# Approximate values from a learned model for real and hypothetical materials

Task: estimate the ML-r2SCAN+rVV10 result for cubic MgSe(100) on B2 TbMg(111).
Answer: smallest cross-interface atomic separation 2.8 angstrom

Task: estimate the ML-DFT-r2SCAN result for orthorhombic Sr₅V₃O₇Se₆ in Pmmn, no. 59.
Answer: ε″ (interband, 0.5 eV) 0.8

Task: estimate the ML-DFT-r2SCAN result for Pd4CaIn3 in P2/m.
Answer: volume-normalised absorption cross-section of a small spherical particle in water over 400–700 nm 30 μm²/μm³

Q: What does ML-DFT-r2SCAN give for tetragonal Ta₄LaSb₂ in I4/mcm, no. 140?
A: The cohesive energy with SOC is 5.9 eV per atom.